Estimated by a model fitted to DFT

Within estimated HSE06, the Zn_Si substitutional defect paired with As at a site normally held by Si at nearest-neighbour distance in alpha-quartz SiO2 (remark: shallow levels aren't counted) is found to have a +1/0 level relative to the VBM of 0.86 eV. Within ML-predicted HSE06, a nearest-neighbor pair of a hydrogen atom at an interstitial site and boron on the gallium site in β-Ga2O3 is found to have a defect-pair binding energy for B_Ga(0) + H_i(+1) → B_Ga–H_i(+1) of 0.57 eV. A nearest-neighbor pair of interstitial sodium and a boron atom occupying a cadmium site in zinc-blende CdTe was studied in estimated HSE06, where its pair binding energy for a Fermi level at the valence band's top equals -0.31 eV. Ag interstitial in the +2 charge state in GeO2 (α-quartz) was studied in estimated r2SCAN, where its diffusion barrier equals 0.25 eV.